Neural-network predictions for real and hypothetical materials (not calculations).

ML-r2SCAN gives Mn2Al3Si3Ni7Pt8 (Imm2) an intraband plasma frequency of 3.19 eV. an ML model of the study of adsorption in HSE06+D4 (starting from r2SCAN's structures) gives the tetragonal Sr2ZnMoO6(001) surface a ΔE_ads(H2O) at the HSE06-D4 level of -0.94 eV.